Surrogate-model predictions

- TaC, substitutional Si on the Ta sublattice diffusing with a Ta vacancy, rock-salt: ML-predicted r2SCAN long-range migration barrier 4.64 eV
- Cu2O, Be in interstitial configuration in the 0 charge state, cuprite: ML-r2SCAN energy barrier for diffusion (excluding formation) 0.59 eV
- zinc-blende GaSb, Si(Ga) diffusing via V(Ga) carrying total charge -1: estimated r2SCAN diffusion barrier 1.69 eV
- tetragonal ZrO2, +2 state of Ru_i: ML-estimated HSE06 migration barrier 2.72 eV
- BeO (space group P63mc), substitutional Ge on the Be sublattice diffusing with a Be vacancy [0], wurtzite: surrogate r2SCAN migration barrier 2.32 eV
- ZnO (space group P63mc), Bi on interstitial sites carrying total charge +5, wurtzite: surrogate HSE06 migration barrier 1.96 eV
- MgO, C_O–V_O pair with charge +2, rock-salt: surrogate r2SCAN migration barrier 2.77 eV
- 4H-SiC, interstitial As [+1]: ML-estimated r2SCAN diffusion barrier 2.53 eV
- fluorite CaF2, 0 state of Ge on the Ca site paired with a Ca vacancy: surrogate r2SCAN energy barrier for diffusion (excluding formation) 2.1 eV
- Sc2O3 (space group Ia-3), S migration by the interstitial mechanism, bixbyite, charge 0: estimated r2SCAN kinetic barrier to long-range diffusion 1.43 eV
- La2O3 (space group P-3m1), interstitial P diffusion, hexagonal, charge +1: surrogate HSE06 migration barrier 1.21 eV
- polar orthorhombic HfO2, diffusing Cu interstitials with charge 0: ML-r2SCAN migration energy 1.2 eV
- Si (space group Fd-3m), Cu on interstitial sites, q = -1, diamond-cubic: ML-r2SCAN migration energy 0.51 eV
- wurtzite AlN, interstitial Mn [+3]: ML-predicted r2SCAN energy barrier for diffusion (excluding formation) 2.15 eV
- ZnS (space group F-43m), Br interstitial in the -1 charge state, zinc-blende: surrogate HSE06 migration energy 0.72 eV
- TiO2 (space group P42/mnm), Si on interstitial sites, q = +2, rutile: ML-predicted HSE06 diffusion barrier 1.21 eV